Estimates from a network trained on simulations (not first-principles results):

With ML-BEEF-vdW, on RPBE's structures, we obtain for a (10-10) slab of Y6WTe2 (P-62m, no. 189) an adsorption energy ΔE_ads of CO calculated with the BEEF-vdW functional of -2.5 eV.